ML-r²SCAN+rVV10 with HSE06 band edges gives the Bi (0001)/NaTaO3 (001) interface an electron barrier of 0.42 eV. ML-r²SCAN+rVV10 with HSE06 band edges predicts that the Pb (111)/KTaO3 (110) interface has an electron barrier of -0.48 eV. ML-r²SCAN+rVV10 with HSE06 band edges predicts that the Cd (0001)/LiF (001) interface has an electron barrier of 5.93 eV. ML-r²SCAN+rVV10 with HSE06 band edges gives Ag(111) on BaO(001) (rock salt structure) an electron barrier of 2.05 eV. ML-r²SCAN+rVV10 with HSE06 band edges predicts that the Cu (001)/LiTaO3 (10−10) interface has an electron barrier of 1.31 eV. ML-r²SCAN+rVV10 with HSE06 band edges gives the Hf (0001)/ZrO2-terminated BaZrO3 (001) interface an electron barrier of 0.65 eV. ML-r²SCAN+rVV10 with HSE06 band edges predicts that the Ir (001)/corundum-structured In2O3 (01−12) interface has an electron barrier of 0.01 eV. ML-r²SCAN+rVV10 with HSE06 band edges gives the In (101)/Ca-terminated CaSnO3 (010) interface an electron barrier of 0.37 eV. ML-r²SCAN+rVV10 with HSE06 band edges gives the Pb (111)/CaMoO4 (001) interface an electron barrier of 0.51 eV. ML-r²SCAN+rVV10 with HSE06 band edges predicts that the Bi (0001)/La2SiO5 (−101) interface has an electron barrier of 3.26 eV. ML-r²SCAN+rVV10 with HSE06 band edges gives the Rh (001)/YTaO4 (010) interface an electron barrier of 1.57 eV. ML-r²SCAN+rVV10 with HSE06 band edges predicts that Au(111) on AlPO4(10−12) (berlinite structure) has an electron barrier of 3.43 eV. ML-r²SCAN+rVV10 with HSE06 band edges gives the Bi (0001)/YAlO3 (100) interface an electron barrier of 3.62 eV. ML-r²SCAN+rVV10 with HSE06 band edges predicts that the CuAu (101)/Na2O (111) interface has an electron barrier of 2.60 eV. ML-r²SCAN+rVV10 with HSE06 band edges gives the CuZn (110)/Li2SiO3 (100) interface an electron barrier of 3.57 eV. ML-r²SCAN+rVV10 with HSE06 band edges predicts that the AgMg (110)/NaTaO3 (001) interface has an electron barrier of 0.00 eV.